Estimated by a model fitted to DFT

surrogate HSE06 hybrid DFT run on zincblende InP (F-43m), (P_In + Nb_In) complex finished: binding energy Eb (neutral pair from neutral constituents, positive means attraction) = 0.48 eV
surrogate HSE06 hybrid DFT run on monoclinic ZrO2 (P21/c), interstitial H next to interstitial Li finished: binding energy Eb (Fermi level at the host's own trapped hole's level, positive means attraction) = -0.04 eV